Estimates, from a fitted model

# ML-estimated static dielectric constant; ML-estimated band gap [electron volts]; ML-estimated formation energy [eV atom⁻¹]; ML-estimated bulk modulus [GPa]; ML-estimated thermal conductivity [W/mK]
Ba₃Zr₂SiO₉ 28.0 5.03 -3.59 150 3.32
Y0.32VBi0.68O4 30.8 2.59 -2.33 100 1.69
lanthanum gadolinium oxide 28.3 5.60 -3.78 130 2.12
NbZn₂ScO₆ (R3, no. 146) 23.8 3.94 -2.73 170 3.10
CsBSe₂O₈ (P2/c, no. 13) 5.8 4.74 -1.34 24 2.12
Zr₂Ta₂O₉ 29.9 4.55 -3.44 190 4.15
Ge₂I 17.0 1.33 -0.14 26 1.99
CuTi₁.₉₈Ge₀.₀₂O₁₀P₂ 10.8 2.67 -2.64 100 2.62
NaEuS₂O₈ 7.9 2.94 -2.21 58 3.43
KLiFe3GeHO8 11.3 2.27 -1.80 90 3.20
Sr₃LaNb₃MoO₁₄ 33.7 2.89 -3.09 120 1.19
NaRhF₄ 5.7 2.95 -2.23 57 2.90
AlMn2NbO6 (R3) 19.8 2.86 -2.72 170 2.76
SrSi3SnO9 7.3 6.01 -2.97 120 2.71
Co₀.₉₇Mn₀.₀₃O 15.3 2.90 -1.29 180 9.4
SrZrWO₆ 27.1 3.64 -3.04 110 2.84
Sr₄NdAl₃O₁₀ 13.1 5.97 -3.41 110 1.45
BaTi(PbO₃)₃ 26.1 2.22 -1.78 100 1.45
Zn₀.₉₅Co₀.₀₅TiBi₂O₆ (P4mm, no. 99) 81 2.89 -1.95 90 1.51
NdSIO₄ 8.9 4.57 -2.30 45 2.00
ZnHfO₃ 20.2 5.14 -3.00 180 4.88
Mg0.98Zn0.02IrTeO6 11.4 1.24 -1.51 150 7.6
manganese(III) chloride 5.7 1.92 -1.28 15 1.64
NaBr0.06Cl0.94 (Pm-3m) 5.9 8.10 -2.12 25 3.80
Ca2MgCrO6 15.5 1.76 -2.72 130 3.53
YbScO₃ 23.1 4.30 -3.84 180 4.31
AgAlSe₁.₉Te₀.₁ 8.3 2.55 -0.72 56 0.61
Sm2MgTiO6 24.6 3.79 -3.57 150 2.88
P₀.₉₈As₀.₀₂ 12.0 0.46 -0.02 25 16.9
YSbSe₄ 18.5 1.13 -0.97 44 1.28
SrSb₂La₂O₉ 17.5 4.25 -2.81 140 2.01
AgTa₀.₄₉Nb₀.₅₁O₃ (Pbcm, no. 57) 404 2.83 -2.16 150 1.78